Crystal, Space group, Functional, Elastic constant (C44) [GPa]
ordered Al0.6In0.4As, P-1, ML-r²SCAN+rVV10 and r²SCAN, 35.0